triclinic B28 H20 N2 Se4 (No. 2) was studied in ML-r²SCAN+rVV10, where its electron effective mass equals 3.6 m_0. orthorhombic Mo5 Rb12 S19 V1 (No. 31) was studied in ML-DFT (r2SCAN), where its electron effective mass equals 12.3 m_0. orthorhombic Sb1 Sc1 Se3 (No. 62) was studied in ML-r²SCAN+rVV10, where its electron effective mass equals 0.58 m_0. Within ML-DFT (r2SCAN), trigonal Al1 F1 Ge1 Sr1 (No. 156) is found to have an electron effective mass of 0.32 m_0. orthorhombic La2 O4 Sn1 (No. 19) was studied in ML-r²SCAN+rVV10, where its electron effective mass equals 1.50 m_0. orthorhombic Ca2 Ga1 O5 Y1 (No. 55) was studied in ML-DFT (r2SCAN), where its electron effective mass equals 0.48 m_0. trigonal Ir1 O6 Sr1 Te1 (No. 163) was studied in ML-DFT (r2SCAN), where its electron effective mass equals 12.3 m_0. monoclinic Ca2 Mg2 O6 Sr1 Zn1 (No. 4) was studied in ML-r²SCAN+rVV10, where its electron effective mass equals 0.45 m_0. triclinic Co2 Fe1 Nb1 O6 (No. 1) was studied in ML-r²SCAN+U, where its electron effective mass equals 10.1 m_0. orthorhombic Ba1 Co2 Ge1 O6 (No. 57) was studied in ML-r²SCAN+U, where its electron effective mass equals 2.67 m_0. Within ML-r²SCAN+rVV10, monoclinic Br4 I2 K2 Tc1 (No. 12) is found to have an electron effective mass of 3.6 m_0. Within ML-r²SCAN+U, rhombohedral sodium antimonate (NaSbO3) (No. 167) is found to have an electron effective mass of 0.32 m_0.